# Properties predicted by machine learning for possibly hypothetical materials

We ran ML-r2SCAN on CaCu2SnP (space group I4mm) and found that its maximum plasma frequency is 4.92 eV.

We ran ML-r2SCAN on ScCoGe2 (space group P63/mmc) and found that its maximum plasma frequency is 3.95 eV.

We ran ML-r2SCAN on tetragonal La₁₃Al₁₀Ni₄Rh₂ (space group #119) and found that its maximum plasma frequency is 1.85 eV.

We ran ML-r2SCAN on orthorhombic CaGa₆IrRu₂Rh₂ (space group #69) and found that its maximum plasma frequency is 4.33 eV.

We ran ML-r2SCAN on tetragonal Fe₂IrMg (space group #123) and found that its maximum plasma frequency is 4.87 eV.

We ran ML-r2SCAN on orthorhombic Ti₃V₂₁N₃₂ (space group #44) and found that its maximum plasma frequency is 2.56 eV.

When monoclinic LaYGa₄Pd₃Au₄ (space group #8) is calculated with ML-r2SCAN, the maximum plasma frequency is 4.98 eV.

When tetragonal ordered Hf₀.₅Zr₀.₅Pd₂Zn (space group #123) is calculated with ML-r2SCAN, the maximum plasma frequency is 5.23 eV.